Machine-learning estimates for materials that may not exist (not first-principles results).

a-SiO2/a-HfO2 interface with AcO_x interlayer by ML-DFT-r2SCAN (remark: a learned potential made the glass; this method failed a lab check; the HfO2 is largely crystalline) => ΔVt -0.60 V
a-SiO2/a-HfO2 heterostructure with a ternary oxide interlayer of 75 cation% Ti and 25 cation% Sm by ML-DFT-r2SCAN (remark: a learned potential made the glass; this method failed a lab check; the HfO2 is largely crystalline) => ΔVt -0.16 V
a-SiO2/a-HfO2 heterostructure with a ternary oxide interlayer of 75 cation% Na and 25 cation% Mg by ML-DFT-r2SCAN (remark: a learned potential made the glass; this method failed a lab check; the HfO2 is largely crystalline) => ΔVt -1.32 V
a-SiO2/a-HfO2 heterostructure with a ternary oxide interlayer of 75 cation% Al and 25 cation% B by ML-DFT-r2SCAN (remark: a learned potential made the glass; this method failed a lab check; the HfO2 is largely crystalline) => ΔVt 0.14 V
a-SiO2/a-HfO2 heterostructure with a ternary oxide interlayer of 75 cation% Ag and 25 cation% Sr by ML-DFT-r2SCAN (remark: a learned potential made the glass; this method failed a lab check; the HfO2 is largely crystalline) => ΔVt -1.06 V
a-SiO2/a-HfO2 heterostructure with a ternary oxide interlayer of 75 cation% Cs and 25 cation% Al by ML-DFT-r2SCAN (remark: a learned potential made the glass; this method failed a lab check; the HfO2 is largely crystalline) => ΔVt -1.75 V
a-SiO2/a-HfO2 heterostructure with a ternary oxide interlayer of 75 cation% Ga and 25 cation% Lu by ML-DFT-r2SCAN (remark: a learned potential made the glass; this method failed a lab check; the HfO2 is largely crystalline) => ΔVt 0.03 V
a-SiO2/a-HfO2 heterostructure with a ternary oxide interlayer of 75 cation% Ga and 25 cation% Ge by ML-DFT-r2SCAN (remark: a learned potential made the glass; this method failed a lab check; the HfO2 is largely crystalline) => ΔVt 0.11 V
amorphous SiO2/HfO2 with an oxide layer of 75% Ra and 25% Sr by ML-DFT-r2SCAN (remark: a learned potential made the glass; this method failed a lab check; the HfO2 is largely crystalline) => ΔVt -1.19 V
a-SiO2/a-HfO2 heterostructure with a ternary oxide interlayer of 75 cation% Sm and 25 cation% Ba by ML-DFT-r2SCAN (remark: a learned potential made the glass; this method failed a lab check; the HfO2 is largely crystalline) => ΔVt -0.79 V
a-SiO2/a-HfO2 heterostructure with a ternary oxide interlayer of 75 cation% In and 25 cation% Sc by ML-DFT-r2SCAN (remark: a learned potential made the glass; this method failed a lab check; the HfO2 is largely crystalline) => ΔVt -0.14 V
amorphous SiO2/HfO2 with an oxide layer of 75% Sn and 25% Bi by ML-DFT-r2SCAN (remark: a learned potential made the glass; this method failed a lab check; the HfO2 is largely crystalline) => ΔVt -0.21 V
amorphous SiO2/HfO2 with an oxide layer of 75% Pa and 25% Be by ML-DFT-r2SCAN (remark: a learned potential made the glass; this method failed a lab check; the HfO2 is largely crystalline) => ΔVt -0.14 V
a-SiO2/a-HfO2 heterostructure with a ternary oxide interlayer of 75 cation% Mo and 25 cation% Dy by ML-DFT-r2SCAN (remark: a learned potential made the glass; this method failed a lab check; the HfO2 is largely crystalline) => ΔVt -0.24 V
a-SiO2/a-HfO2 heterostructure with a ternary oxide interlayer of 75 cation% B and 25 cation% C by ML-DFT-r2SCAN (remark: a learned potential made the glass; this method failed a lab check; the HfO2 is largely crystalline) => ΔVt -0.28 V
amorphous SiO2/HfO2 with an oxide layer of 50% Rb and 50% Li by ML-DFT-r2SCAN (remark: a learned potential made the glass; this method failed a lab check; the HfO2 is largely crystalline) => ΔVt -1.65 V